Neural-network predictions for real and hypothetical materials.

| Formula | Space group | Functional | Distance to the next valence band [eV] |
|---|---|---|---|
| CsBePS₄ | Fm3̄m, No. 225 | ML-r2SCAN+rVV10 | 0.010 |
| ordered CdSiAs₀.₅P₁.₅ | C2, No. 5 | ML-r2SCAN | 0.231 |
| C₂₀H₁₆F₂N₄O₈Pt | P1̄, No. 2 | ML-r2SCAN+rVV10 | 0.110 |
| ordered Rb₁.₅Na₀.₅AlAgH₆ | I4, No. 79 | ML-r2SCAN | 0.323 |
| LS2 | Ccc2, No. 37 | ML-r2SCAN+rVV10 | 0.003 |
| BiAgW₂O₈ (bismuth silver tungsten oxide) | I4̄m2, No. 119 | ML-r2SCAN | 0.301 |
| NaWO₂(PO₄) | P2₁/c, No. 14 | ML-r2SCAN | 0.001 |
| LiSiC₂ | Immm, No. 71 | ML-r2SCAN | 0.537 |
| Cd3ZnTa2O9 | P21/c | ML-r2SCAN | 0.000 |
| Ba7P4XeF10 | C2/c | ML-r2SCAN+rVV10 | 0.030 |
| Na3CaMg2F9 | C2/c | ML-r2SCAN | 0.000 |
| Bi₂Te₇S₂ | P4/nbm, No. 125 | ML-r2SCAN+rVV10 | 0.002 |